Estimated by a model fitted to DFT

formula, theory, remark, work of separation [J/m²]
B-ended HfB2(0001)/AgMg(110) interface, ML-r²SCAN+rVV10, "this method has passed no lab check, and failed one on pairs that react", 3.1